Machine-learning estimates, not calculations

Compound & Space group & Case & Method & Remark & Result \\
\hline
wurtzite AlN & P63mc & Li on Al's site next to interstitial Na & estimated HSE06 hybrid DFT & - & binding energy (positive if they attract) (Li_Al(0) + Na_i(+1) → Li_Al–Na_i(+1)) 0.8 eV \\
β-SiC & - & complex formed by iron at an interstitial site and platinum replacing carbon & ML-predicted HSE06 hybrid DFT & - & binding energy (positive if they attract) (Pt_C(-1) + Fe_i(0) → Pt_C–Fe_i(-1)) 1.71 eV \\
monoclinic HfO2 & - & complex formed by magnesium replacing hafnium and arsenic replacing oxygen & estimated HSE06 hybrid DFT & shallow levels aren't counted & transition level above valence band (-1/-2) 3.19 eV \\
AlAs & - & complex formed by oxygen at an interstitial site and manganese replacing aluminum & ML-predicted HSE06 hybrid DFT & - & binding energy (positive if they attract) (between neutral defects) 0.36 eV \\